# ML estimates (not calculations)

At the ML-r²SCAN level, HoIrCu (Imma) shows a single-crystal elastic constant C13 of 131 GPa.
According to ML-r²SCAN, Ge3Ir4 (Pnma) has a single-crystal elastic constant C13 of 172 GPa.
At the ML-r²SCAN level, Al2Fe2Nd3Rh2 (C2/m) shows a single-crystal elastic constant C13 of 60 GPa.
According to ML-r²SCAN, Ag12Au4B3Cu4Ni (P4/mcc) has a single-crystal elastic constant C13 of 107 GPa.
According to ML-r²SCAN, BaNiGa (P21/c) has a single-crystal elastic constant C13 of 26 GPa.
According to ML-r²SCAN, CaCu2Te2 (I4/mmm) has a single-crystal elastic constant C13 of 40 GPa.
At the ML-r²SCAN level, MgNi2RhSi2Sr2 (Cmm2) shows a single-crystal elastic constant C13 of 41 GPa.
According to ML-r²SCAN, AlGaW2 (P21/m) has a single-crystal elastic constant C13 of 126 GPa.